Machine-learning estimates for real and hypothetical materials (not simulated directly)

[ML-r²SCAN] Th₃Se₂Te (space group No. 71): shear elastic modulus = 27 GPa